1. NaTlCu2F8 (P1): ML-DFT-HSE06 electronic permittivity 2.5
2. TiIr2O6 (P42/mnm): ML-r2SCANh electronic permittivity 11
3. Mg2VWO6 (P1): ML-HSE06, on the structure from r2SCAN+U+rVV10 electronic permittivity 5.3
4. Sr4Fe8I3F21 (P-31m): ML-r2SCAN+U and HSE06 electronic permittivity 2.6
5. NaLiRuNbO6 (Pc): ML-DFT-r2SCAN electronic permittivity by r2SCAN 8.0
6. AuSiAs (C2): ML-DFT-r2SCAN electronic permittivity 19
7. Rb2Ca3Se4 (Ibam): ML-r2SCAN and r2SCAN+rVV10 electronic permittivity 3.7
8. Cs2Sr2AsP (P4mm): ML-PBEsol+U electronic permittivity 5.7
9. TiSnWO7 (P21): ML-PBEsol+U, on the structure from r2SCAN+rVV10 electronic permittivity 5.6
10. Ca2Sb2O5 (P-1): ML-DFT-HSE06 electronic permittivity 3.8
11. Mn3Tl4Te4S (C2): ML-DFT-HSE06 electronic permittivity 10
12. Cd2Sb2Te4S (C2/m): ML-HSE06, on the structure from r2SCAN+rVV10 electronic permittivity in HSE06 16